Estimates, from a fitted model

compound | ML-estimated electron effective mass [m_e]
Ca6Be3Al2P8: 0.57
KF0.95Br0.05: 0.61
RbHgSb: 0.0497
Cd1.15La0.034In1.666Pb0.15O4 (Fd-3m): 0.233
InSeCl: 0.393
orthorhombic Ru2Se5 (Cmcm, no. 63): 0.52
MgSe4In4S3: 0.183
In0.92Lu0.08GaZn2O5: 0.247